# Values estimated by a neural network (not calculations)

potassium zinc selenide (K2Zn21Se22) in P1 / ML-r2SCAN+rVV10 / formation energy from the elements: -0.83 eV/atom
amorphous arsenic-sulfur (59 at.% As and 41 at.% S) / ML-r²SCAN (remark: a learned potential made the glass) / static dielectric constant ε_0: 10.4
CuZn(110) on rock salt-structured NaCl(110) / ML-r2SCAN+rVV10 (remark: this method failed a lab check) / work of separation: 0.42 J/m^2
Zn2Sn(ScO4)2·4H2O(10-1) surface in P2_1/c, from the bulk band edges / ML-r2SCAN+U / ionization energy: 6.33 eV
Ca-Ru compound Ca3Ru2 in P-3m1, (0001) facet / ML-r²SCAN / work function φ: 2.81 eV
beryllium bismuth titanium oxide (BeBi4Ti4O15) in F-43m / ML-r²SCAN / effective mass of holes: 2.81 m₀
Sc4CSb2 in I4/mmm / ML-r²SCAN / shear modulus: 47.5 GPa
Nb3Co2Cu in P4/mmm / ML-r²SCAN / formation energy from the elements: -0.01 eV/atom
Ag(111) [Fm-3m] with a MnAs(10-10) [P6_3/mmc] overlayer / ML-r2SCAN+rVV10 (remark: this method failed a lab check) / work of separation: 1.51 J/m^2
a-Mg30.3Si14.9O44.4N10.4 / ML-r²SCAN (remark: a learned potential made the glass) / formation energy E_f: -2.52 eV/atom
tantalum lead oxide (Ta2Pb3O8) in Pbam, temperature: 300 K / ML-r²SCAN / k_L (no isotope scattering): 1.63 W/m·K
Ti5Ga2Ge7O26 in Pm / ML-r²SCAN / shear modulus: 64 GPa
BaNi2Si3 in I4/mmm / ML-r²SCAN / free-carrier plasma frequency: 4.34 eV
Ca2SiO4 in P4_332 / ML-HSE06 / estimated bandgap: 5.67 eV
MgSn(BO3)2 in R-3, interchange of one Mg atom and one Sn atom, charge: 0 / ML-r²SCAN / energy required to interchange two atoms on nearby lattice sites: 1.52 eV
In in I4/mmm, dilute La solute / ML-r²SCAN / ΔH_sol (elemental solute reference): -1.88 eV
copper vanadium selenide (CuVSe2) in I-42d, interstitial vanadium / ML-HSE06 (remark: further charges may be stable) / transition level ε(0/+) measured from the VBM: 0.93 eV
NiAl(110) on TiO2-terminated cubic perovskite-structured BaTiO3(001) / ML-r2SCAN+rVV10 (remark: this method failed a lab check) / work of separation: 1.51 J/m^2
Y-Mg-Ag compound YMg4Ag in Pmma / ML-r²SCAN / estimated bandgap: 0.00 eV
barium silver tungsten oxide (Ba6Ag4WO12) in Ccc2, (010) facet / ML-r2SCAN+D4 / ionization energy: 3.02 eV
Nb-Zn compound Nb7Zn6 in R-3m / ML-r²SCAN / shear modulus: 89 GPa
schafarzikite-type ZnSb2O4, N_O center / ML-HSE06 (remark: further charges may be stable) / transition level ε(−/0) measured from the VBM: 1.17 eV
KLiGeO3 in Pna21, (010) surface, from the bulk band edges / ML-HSE06 / ionization energy: 5.38 eV
Ca2NiTaO6 in C2/m / ML-r2SCAN+U / estimated bandgap: 0.34 eV